NaLa6Y6CuSb4 (space group I4/m) by ML-r²SCAN => K0 47.3 GPa
Tl2PuCl5 (space group Pnma) by ML-r2SCAN+rVV10 => K0 26.0 GPa